Task: estimate the ML-r2SCAN+rVV10 result for chromium telluride (CrTe5) (P2/m, monoclinic).
Answer: cohesive energy with spin-orbit coupling 2.63 eV/atom

Q: What does ML-r²SCAN give for Au3Cu2Bi intermetallic (Cmcm, orthorhombic)?
A: The cohesive energy with spin-orbit coupling is 3.28 eV/atom.

Task: estimate the ML-r²SCAN result for Mg10Al9In2Pt3 intermetallic (R3m, rhombohedral).
Answer: cohesive energy with spin-orbit coupling 3.22 eV/atom

Task: estimate the ML-r²SCAN result for Ta2Nb5Ru intermetallic (Pbam, orthorhombic).
Answer: cohesive energy with spin-orbit coupling 6.78 eV/atom

Q: What does ML-r²SCAN give for Hf2TiBi2 intermetallic (Cmc2_1, orthorhombic)?
A: The cohesive energy with spin-orbit coupling is 4.18 eV/atom.

Task: estimate the ML-r²SCAN result for Hf3Mg12Ti3In11Pt8 (P4/mmm, tetragonal).
Answer: cohesive energy with spin-orbit coupling 3.76 eV/atom

Q: What does ML-r2SCAN+rVV10 give for In2SiAg10Te11 (Cmmm, orthorhombic)?
A: The cohesive energy with spin-orbit coupling is 2.87 eV/atom.

Task: estimate the ML-r2SCAN+rVV10 result for AsSeS4O2 (P1).
Answer: cohesive energy with spin-orbit coupling 3.34 eV/atom

Task: estimate the ML-r²SCAN result for La2NiAu3 intermetallic (P4mm, tetragonal).
Answer: cohesive energy with spin-orbit coupling 4.52 eV/atom

Q: What does ML-r²SCAN give for Ti3PdPt2In2Al (Amm2)?
A: The cohesive energy with spin-orbit coupling is 4.82 eV/atom.

Task: estimate the ML-r²SCAN result for Hg2Sb3Te (Pm).
Answer: cohesive energy with spin-orbit coupling 1.83 eV/atom

Task: estimate the ML-r²SCAN result for Ti6As2Se (P-62m).
Answer: cohesive energy with spin-orbit coupling 4.93 eV/atom

Task: estimate the ML-r2SCAN+rVV10 result for Na6Sr3Te2Se2S5 (P-1, triclinic).
Answer: cohesive energy with spin-orbit coupling 3.58 eV/atom

Q: What does ML-r²SCAN give for gallium platinum selenide (Ga4PtSe) (P4/mmm, tetragonal)?
A: The cohesive energy with spin-orbit coupling is 3.51 eV/atom.

Q: What does ML-r2SCAN+rVV10 give for Rb6IBr2Cl3 (C2/m, monoclinic)?
A: The cohesive energy with spin-orbit coupling is 3.11 eV/atom.

Task: estimate the ML-r²SCAN result for barium calcium platinum oxide (BaCaPt4O9) (R-3m, rhombohedral).
Answer: cohesive energy with spin-orbit coupling 4.66 eV/atom